Values estimated by a neural network for possibly hypothetical materials.

1. In₀.₆₈₇₅Al₀.₃₁₂₅As₀.₈₇₅P₀.₁₂₅/AlPSb (75% Sb) interface, pseudomorphic on AlSb(110): ML-HSE06 with spin–orbit coupling (remark: this method failed a lab check) electron barrier from the first layer into the second 0.89 eV
2. Ag₂CdSnTeSe₃ (No. 8), F_Te: ML-r2SCAN+rVV10 with HSE06 band edges (remark: further charges may be stable) transition level above valence band (0/-1) 0.52 eV
3. CuAu(101) on LaAlO3(10−14) (rhombohedral perovskite structure): ML-r2SCAN+rVV10 with HSE06 band edges electron barrier 1.84 eV
4. Co3Fe on amorphous Al2O3 with 2 O/nm² between them: ML-r²SCAN (remark: a learned potential made the glass; this method failed a lab check) effective work function 4.74 eV
5. Y₀.₆Ge₀.₄O₁.₇/1L WSe₂ gate stack: ML-r2SCAN with hybrid band edges (remark: a learned potential made the glass; this method failed a lab check) electron barrier 1.51 eV
6. hexagonal MoTe₂ (0001)/trigonal SiO₂ (10-10): ML-r2SCAN+rVV10 (remark: this method failed a lab check) work of separation 0.35 J/m²
7. CdSnF₆ (21-31) surface (No. 148): ML-r2SCAN+rVV10 ionization energy 9.69 eV
8. ErIn₇Cu₁₅Ge₇S₃₀ (No. 2): ML-evGW0 (remark: 4f levels left out) predicted band gap 0.50 eV
9. Hf–Ta–Al–O glass (20.8 at.% Hf, 8.1 at.% Ta, 3.6 at.% Al and 67.4 at.% O): ML-r2SCAN with HSE06's shift (remark: a learned potential made the glass; this method failed a lab check) predicted Tauc gap 4.98 eV
10. Rb8Na4LiAg5BiZr5Te24 (F222): ML-r2SCAN+rVV10 formation energy -0.90 eV/atom
11. cubic Rb₂O (110)/monoclinic Ga₂O₃ (100) interface: ML-r2SCAN+rVV10 with HSE06 band edges valence offset (film less substrate) 2.33 eV
12. Y₄KSi₃As₂ (No. 166), neutral v_Y, in the yttrium-rich limit: ML-r²SCAN formation energy 4.10 eV
13. LaY₂In₃ (114) surface (No. 123): an ML model of the study of adsorption in HSE06 (starting from r2SCAN+rVV10's structures) adsorption energy of O by HSE06 -2.58 eV
14. MgSbAsO₆ (0001) surface (No. 163), from the bulk band edges: ML-HSE ionization energy 8.38 eV
15. SrMnIn₃ (No. 119), In and Mn on each other's sites, charge: 0: ML-r²SCAN energy to exchange two nearby atoms 0.20 eV
16. ordered GeTe₀.₅Se₀.₅ (No. 6), Cᵢ: an ML model of the study of a defect (r2SCAN+rVV10, against HSE06's band edges) (remark: further charges may be stable) defect's formation energy in mid-gap, under the growth that favours it 2.65 eV